Estimates, from a fitted model

ML-estimated lattice parameter c [Angstrom]
Ag$_2$BaMnS$_4$ (space group I-42m, No. 121), 8.2
YFe$_{1.8}$Mn$_{0.2}$Sn$_2$ (space group I4/mmm, No. 139), 10.6
SmCuSb$_2$ (space group P4/nmm, No. 129), 9.6
LiNb$_{0.72}$Ta$_{0.28}$O$_3$ (space group R3c, No. 161), 14.7
Ba$_4$H$_5$I$_2$O$_4$ (space group P-42$_1$c, No. 114), 8.7
CaCu$_2$P$_2$ (space group I4/mmm, No. 139), 10.1
Pr$_3$MnAs$_5$ (space group P6$_3$/mcm, No. 193), 6.7
LiDy$_{0.6}$Yb$_{0.4}$F$_4$ (space group I4$_1$/a, No. 88), 9.7